melt-quenched amorphous Al₀.₅₃Ti₀.₃₅Hf₀.₁₂O₁.₇₃₅ by ML-DFT (r2SCAN) (remark: a learned potential made the glass) → zero-frequency dielectric constant 15.7
melt-quenched amorphous Ni₀.₈₁N₀.₁₉ (2.488 g/cc) by ML-DFT (r2SCAN) (remark: a learned potential made the glass) → zero-frequency dielectric constant 16.4
melt-quenched amorphous Hf₀.₆₉Zr₀.₁₆Si₀.₁₅O₂ by ML-DFT (r2SCAN) (remark: a learned potential made the glass) → zero-frequency dielectric constant 16.9
melt-quenched amorphous Zn₀.₈₇Sn₀.₁₃Ox by ML-DFT (r2SCAN) (remark: a learned potential made the glass) → zero-frequency dielectric constant 13.2
melt-quenched amorphous silicon yttrium oxynitride (Y/(Si+Y) = 0.22, N/(N+O) = 0.41) by ML-DFT (r2SCAN) (remark: a learned potential made the glass) → zero-frequency dielectric constant 9.1
amorphous La93Ti7 oxide by ML-DFT (r2SCAN) (remark: a learned potential made the glass) → zero-frequency dielectric constant 26.4
melt-quenched amorphous Bi₀.₃₉Te₀.₂₉Ti₀.₂₃Al₀.₀₉O₁.₇₆ by ML-DFT (r2SCAN) (remark: a learned potential made the glass) → zero-frequency dielectric constant 23.9
amorphous Ni67In21Sn12 oxide by ML-DFT (r2SCAN) (remark: a learned potential made the glass) → zero-frequency dielectric constant 14.1